Estimated by a model fitted to DFT

At the estimated r²SCAN+rVV10 level, α-Ta (111) on rhombohedral RbTbSe$_{2}$ (10-14) (remark: this method failed a lab check: work of separation) shows a work of separation per unit area of 1.5 J m⁻². At the estimated r²SCAN+rVV10 level, face-centered cubic Ag (110) on tetragonal ZrSiSe (001) shows a work of separation per unit area of 0.84 J m⁻². According to estimated r²SCAN+rVV10, bct In (101) on B2 TbZn (110) has a work of separation per unit area of 1.83 J m⁻². According to estimated r²SCAN+rVV10, trigonal CaMg$_{2}$N$_{2}$ (0001) on hexagonal Sc$_{2}$O$_{2}$S (0001) has a work of separation per unit area of 1.72 J m⁻². According to estimated r²SCAN+rVV10, hexagonal Mg (10-10) on hexagonal Hf (10-10) has a work of separation per unit area of 2.75 J m⁻². At the estimated r²SCAN+rVV10 level, orthorhombic CaAg (111) on body-centered cubic V (100) shows a work of separation per unit area of 2.14 J m⁻². At the estimated r²SCAN+rVV10 level, P213 RhSi(111) on P-3m1 MgBr2(0001) (remark: this method failed a lab check: work of separation) shows a work of separation per unit area of 0.63 J m⁻². At the estimated r²SCAN+rVV10 level, R-3c LaCuO3(11-20) on Pnma NaMgF3(010) (remark: this method failed a lab check: work of separation) shows a work of separation per unit area of 0.77 J m⁻². At the estimated r²SCAN+rVV10 level, P4/nmm Ta2Se(001) on P-421m AgYTe2(100) (remark: this method failed a lab check: work of separation) shows a work of separation per unit area of 0.29 J m⁻². According to estimated r²SCAN+rVV10, TaN (10-10) [P-62m] on hexagonal NiSb (10-10) has a work of separation per unit area of 2.46 J m⁻². At the estimated r²SCAN+rVV10 level, I4/mcm V5Si3(110) on I222 Ag2BaSnS4(001) (remark: this method failed a lab check: work of separation) shows a work of separation per unit area of 2.71 J m⁻². According to estimated r²SCAN+rVV10, tetragonal Ta$_{2}$Se (001) on orthorhombic BaI$_{2}$ (100) (remark: this method failed a lab check: work of separation) has a work of separation per unit area of 0.23 J m⁻². According to estimated r²SCAN+rVV10, cubic Nb$_{3}$Pt (110) on rhombohedral LaAlO$_{3}$ (10-14) (remark: this method failed a lab check: work of separation) has a work of separation per unit area of 2.16 J m⁻². At the estimated r²SCAN+rVV10 level, the NbC (110) (rock salt structure)/Al (111) interface (remark: this method has passed no lab check, and failed one on pairs that react) shows an interface separation energy of 3.39 J m⁻². At the estimated r²SCAN+rVV10 level, hexagonal Mg (0001) on rhombohedral LaAlO$_{3}$ (01-12) (remark: this method failed a lab check: work of separation) shows a work of separation per unit area of 1.21 J m⁻². At the estimated r²SCAN+rVV10 level, monoclinic SrNb$_{2}$O$_{6}$ (101) on hexagonal WSe$_{2}$ (0001) shows a work of separation per unit area of 0.28 J m⁻². At the estimated r²SCAN+rVV10 level, orthorhombic WP$_{2}$ (021) on hexagonal TaB$_{2}$ (10-11) shows a work of separation per unit area of 1.57 J m⁻². At the estimated r²SCAN+rVV10 level, orthorhombic SrCaGe (100) on trigonal CaSb$_{2}$O$_{6}$ (11-20) shows a work of separation per unit area of 2.11 J m⁻². At the estimated r²SCAN+rVV10 level, L12 PaIr$_{3}$ (111) on L21 Co$_{2}$MnGe (110) shows a work of separation per unit area of 4.24 J m⁻². According to estimated r²SCAN+rVV10, orthorhombic YCuS$_{2}$ (100) on trigonal AgScSe$_{2}$ (10-10) has a work of separation per unit area of 0.53 J m⁻². At the estimated r²SCAN+rVV10 level, Pm-3m YbIn(110) on Pnma CoB(210) shows a work of separation per unit area of 2.9 J m⁻². At the estimated r²SCAN+rVV10 level, the BaSO$_{4}$ (100) (baryte structure)/Pt$_{3}$Sn (111) interface (remark: this method failed a lab check: a work of adhesion's change between two substrates) shows an interface separation energy of 0.49 J m⁻². According to estimated r²SCAN+rVV10, F-43m ScAuSn(110) on P-3m1 Er2O2Se(01-11) has a work of separation per unit area of 1.19 J m⁻². According to estimated r²SCAN+rVV10, Rh(111) on HfN(110) (rock salt structure) (remark: this method has passed no lab check, and failed one on pairs that react) has an interface separation energy of 4.48 J m⁻². At the estimated r²SCAN+rVV10 level, orthorhombic Zr$_{3}$AlN (001) on orthorhombic WP$_{2}$ (021) shows a work of separation per unit area of 3 J m⁻². At the estimated r²SCAN+rVV10 level, Cmcm SrSn(111) on P6/mmm ZrB2(10-11) shows a work of separation per unit area of 1.67 J m⁻². At the estimated r²SCAN+rVV10 level, Fm-3m Cu(100) on F-43m ScNiSb(110) (remark: this method failed a lab check: work of separation) shows a work of separation per unit area of 2.38 J m⁻². According to estimated r²SCAN+rVV10, A15 Cr$_{3}$Si (110) on antifluorite K$_{2}$S (110) (remark: this method failed a lab check: work of separation) has a work of separation per unit area of 1.24 J m⁻². At the estimated r²SCAN+rVV10 level, orthorhombic AuSn$_{4}$ (110) on orthorhombic Sc$_{2}$Se$_{3}$ (001) (remark: this method failed a lab check: work of separation) shows a work of separation per unit area of 0.57 J m⁻². At the estimated r²SCAN+rVV10 level, cubic HoTe (100) on orthorhombic CuSe$_{2}$ (101) shows a work of separation per unit area of 1.36 J m⁻². According to estimated r²SCAN+rVV10, I4/mmm Mn2Au(103) on I4/mcm Ta2B(211) has a work of separation per unit area of 3.6 J m⁻². According to estimated r²SCAN+rVV10, an α-ZnAl2S4(110)/cubic Tl2PtCl6(110) junction has a work of separation per unit area of 0.32 J m⁻².